ML estimates for real and hypothetical materials:

Compound  Symmetry  Theory  Result
La6Cu2Al  Immm  ML-r2SCAN  bare plasma frequency ω_pl 1.80 eV
MgCo2AsP  I4mm  ML-r2SCAN  bare plasma frequency ω_pl 4.21 eV
YbPt5Sb3  Cmcm  ML-r2SCAN  bare plasma frequency ω_pl 2.73 eV
Ca3IrAl3Ge2  P-62m  ML-r2SCAN  bare plasma frequency ω_pl 3.63 eV
Cr2GaAg4Pd2  I4/mmm  ML-r2SCAN  bare plasma frequency ω_pl 4.50 eV
Al3Zn2Co2Cu2Bi2  P-42m  ML-r²SCAN, from the Fermi surface  mean plasma energy ħω_p 4.24 eV
Sc8TiZnNi2Ir4  F-43m  ML-r2SCAN  bare plasma frequency ω_pl 3.00 eV
Sr2Pd4MgGe3  P-4m2  ML-r2SCAN  bare plasma frequency ω_pl 4.49 eV
TiTaFeIr  F-43m  ML-r2SCAN  bare plasma frequency ω_pl 3.70 eV
WOI2  P42/mmc  ML-r2SCAN  bare plasma frequency ω_pl 2.47 eV
MoPt6Zn  P4/mmm  ML-r2SCAN  bare plasma frequency ω_pl 3.10 eV
UNi2Si2  I4/mmm  ML-r2SCAN  Drude plasma frequency calculated with r2SCAN 2.90 eV
Ta49Ga3CoAu7  P312  ML-r2SCAN  bare plasma frequency ω_pl 2.47 eV
VMo  Pm-3m  ML-r²SCAN, from the Fermi surface  mean plasma energy ħω_p 8.10 eV
Sr3GaBi  C2/m  ML-r²SCAN+rVV10  bare plasma frequency ω_pl 1.50 eV
AgMn2S4  P2/m  ML-r2SCAN  bare plasma frequency ω_pl 2.31 eV
Nd3MgAl12Ni4Bi  P4/mmm  ML-r2SCAN  bare plasma frequency ω_pl 3.57 eV
Mg4Pt2Ga  R-3m  ML-r2SCAN  bare plasma frequency ω_pl 5.35 eV
Mg5Fe3  P63/mcm  ML-r2SCAN  bare plasma frequency ω_pl 3.17 eV
Ga4Si2Sb9Se7S2  P2/m  ML-r²SCAN+rVV10  bare plasma frequency ω_pl 1.68 eV
Sr6IrBiAu2  R3  ML-r2SCAN  bare plasma frequency ω_pl 1.51 eV
LaAuSb  Cm  ML-r²SCAN+rVV10  bare plasma frequency ω_pl 0.69 eV
BaZrAs2  R-3m  ML-r2SCAN  bare plasma frequency ω_pl 1.92 eV
Sc2In  P63/mmc  ML-r2SCAN  bare plasma frequency ω_pl 2.69 eV